Estimates for ideal, clean interfaces

[estimated r2SCAN+rVV10] film of orthorhombic Fe3Al2Si4(010) on TiO2(101) (I41/amd) (remark: this method failed a lab check: work of separation): ideal work of separation = 2 J/m2
[estimated r2SCAN+rVV10] film of tetragonal PdHg(101) on tetragonal Rb2HgO2(101) (remark: this method failed a lab check: work of separation): ideal work of separation = 0.47 J/m2
[estimated r2SCAN+rVV10] Os(0001) on Sn-ended Zr2SnC(0001) (211 MAX structure) (remark: this method has passed no lab check, and failed one on pairs that react): ideal work of separation = 3.82 J/m2
[estimated r2SCAN+rVV10] film of CsCl-type VTc(111) on rhombohedral B(10-11) (remark: this method failed a lab check: work of separation): ideal work of separation = 4.45 J/m2
[estimated r2SCAN+rVV10] film of hexagonal Ti(0001) on tetragonal AgAuF4(112) (remark: this method failed a lab check: work of separation): ideal work of separation = 6.93 J/m2
[estimated r2SCAN+rVV10] film of hexagonal Mg(10-11) on wurtzite-stannite Cu2MgSiS4(010) (remark: this method failed a lab check: work of separation): ideal work of separation = 0.71 J/m2
[estimated r2SCAN+rVV10] film of hexagonal Ta4AlC3(0001) on tetragonal NbTe4(111): ideal work of separation = 2.76 J/m2
[estimated r2SCAN+rVV10] Nb(110) on Y-ended YB2(0001) (aluminium diboride structure) (remark: this method has passed no lab check, and failed one on pairs that react): ideal work of separation = 2.61 J/m2
[estimated r2SCAN+rVV10] Pm-3m YMg(110) on Fm-3m CaF2(110) (remark: this method failed a lab check: work of separation): ideal work of separation = 1.09 J/m2
[estimated r2SCAN+rVV10] film of orthorhombic Y3Ge5(010) on monoclinic ZrSe3(001) (remark: this method failed a lab check: work of separation): ideal work of separation = 0.95 J/m2
[estimated r2SCAN+rVV10] film of orthorhombic Mo2C(010) on trigonal IrGe4(0001): ideal work of separation = 3.38 J/m2
[estimated r2SCAN+rVV10] film of C49 HfGe2(001) on cubic Cu3TaS4(100) (remark: this method failed a lab check: work of separation): ideal work of separation = 1.19 J/m2
[estimated r2SCAN+rVV10] film of face-centered cubic Al(100) on rhombohedral MgAl2Se4(0001) (remark: this method failed a lab check: work of separation): ideal work of separation = 0.25 J/m2
[estimated r2SCAN+rVV10] Zr(0001) in contact with YF3(010) (remark: this method failed a lab check: a work of adhesion's change between two substrates): ideal work of separation = 0.79 J/m2
[estimated r2SCAN+rVV10] film of cubic Fe(111) on trigonal InSiTe3(0001) (remark: this method failed a lab check: work of separation): ideal work of separation = 1.97 J/m2
[estimated r2SCAN+rVV10] film of orthorhombic YF3(101) on scheelite-type SrZnF4(112): ideal work of separation = 0.95 J/m2
[estimated r2SCAN+rVV10] film of cubic Cu3Au(111) on H-phase Ti2AlN(0001): ideal work of separation = 4.23 J/m2
[estimated r2SCAN+rVV10] film of tetragonal Mo2N(101) on orthorhombic ZrPtGe(001): ideal work of separation = 4.08 J/m2
[estimated r2SCAN+rVV10] I41/amd Sn(100) on Im-3m Li(111): ideal work of separation = 1.47 J/m2
[estimated r2SCAN+rVV10] film of cubic ZrRh3(100) on tetragonal Bi2O2Te(101) (remark: this method failed a lab check: work of separation): ideal work of separation = 2.42 J/m2
[estimated r2SCAN+rVV10] film of hexagonal PtSn(10-10) on monoclinic Co2Al9(101): ideal work of separation = 2.32 J/m2
[estimated r2SCAN+rVV10] film of trigonal TiSe2(0001) on hexagonal YCu5(10-10): ideal work of separation = 2 J/m2
[estimated r2SCAN+rVV10] film of AlB2-type YbSi2(11-20) on cubic InP(111)A (remark: this method failed a lab check: work of separation): ideal work of separation = 1.5 J/m2
[estimated r2SCAN+rVV10] P63/mmc Cd(10-10) on I41/amd NbBO4(100) (remark: this method failed a lab check: work of separation): ideal work of separation = 0.81 J/m2